Estimates from a network trained on simulations for possibly hypothetical materials.

We ran ML-r²SCAN+rVV10 and r²SCAN on tetragonal CaSnAs₂ (I4̄2d) and found that its effective e33 along the optimum direction is 0.85 C m⁻². We ran ML-r²SCAN+rVV10 and r²SCAN on orthorhombic Hf₂O₂(CaO₃) (Aem2) and found that its effective e33 along the optimum direction is 0.76 C m⁻². We ran ML-r2SCAN on V2O5 (Cm) and found that its effective e33 along the optimum direction is 1.42 C m⁻². When orthorhombic Tl₃SbSe₄ (Cmc2₁) is calculated with ML-r²SCAN+rVV10 and r²SCAN, the effective e33 along the optimum direction is 0.47 C m⁻². We ran ML-r²SCAN+U and HSE06 on orthorhombic LiGaSe₄O₁₀ (Pnc2) and found that its effective e33 along the optimum direction is 0.28 C m⁻². When tetragonal LaY₂Ta₂Nb₂BiO₁₆ (I4̄m2) is calculated with ML-r2SCAN, the effective e33 along the optimum direction is 0.41 C m⁻². We ran ML-r2SCAN on cubic Ba₄Al₆O₁₃ (I4̄3m) and found that its effective e33 along the optimum direction is 0.36 C m⁻². When trigonal ordered Mg₀.₅Zn₀.₅Se (P3m1) is calculated with ML-r2SCAN, the effective e33 along the optimum direction is 0.28 C m⁻². When monoclinic ZnSb₄O₈ (Cm) is calculated with ML-r²SCAN+U and HSE06, the effective e33 along the optimum direction is 1.44 C m⁻². We ran ML-r2SCAN on Li4RuTcO6 (C2) and found that its effective e33 along the optimum direction is 0.38 C m⁻². We ran ML-r²SCAN+rVV10 and r²SCAN on orthorhombic Tl₃AlCl₆ (Cmc2₁) and found that its effective e33 along the optimum direction is 0.31 C m⁻². When hexagonal Ca₂W₃O₈ (P6₃mc) is calculated with ML-r²SCAN+U and HSE06, the effective e33 along the optimum direction is 0.44 C m⁻².